ML-r2SCAN meta-GGA gives Ta2Mn3V9Cr3Ru2 [P4mm, tetragonal] an incompressibility of 150 GPa.

ML-HSE06 hybrid DFT predicts that C12H9Na3As2N2O12 [P-1, triclinic] has an estimated band gap of 3.77 eV.

ML-r2SCAN+rVV10 predicts that a film of CsCl-type PrMg (100) on hexagonal GaN (11-20) (remark: this method failed a lab check) has a separation work of 2.62 J/m2.

ML-r2SCAN meta-GGA gives a SbVTe3(10-14) slab [R-3, rhombohedral] a surface energy per unit area of 0.24 J/m2.

ML-r2SCAN meta-GGA predicts that amorphous Al0.43Si0.4Sc0.17O1.7 (remark: a learned potential made the glass) has an estimated band gap E_g including band-tail states of 4.30 eV.

ML-r2SCAN meta-GGA predicts that Na2W2O7 (sodium ditungstate) [P21/c, monoclinic] (remark: without LO-TO splitting) has an ω_max(Γ) of 979 cm-1.

ML-r2SCAN meta-GGA gives Be3WN4 [Pmn21] an electronic dielectric constant of 5.75.

ML-r2SCAN meta-GGA gives CaBe4CN2 [P-3m1] an estimated band gap of 1.09 eV.

ML-r2SCAN+rVV10 predicts that KAgHg2P2Se3N4 [P-1, triclinic] has an effective mass of a hole (m*_h) of 1.36 m0.

ML-r2SCAN+rVV10 predicts that the AlF3 (01−12)/K (110) interface (remark: this method failed a lab check) has an ideal work of separation (W_sep) of 0.70 J/m2.

ML-r2SCAN meta-GGA gives NaCa3SiS3 [C2/c] an effective mass of a hole (m*_h) of 1.88 m0.

ML-r2SCAN meta-GGA gives a Nb5Al3(221) slab [Cmmm, orthorhombic] a WF of 4.48 eV.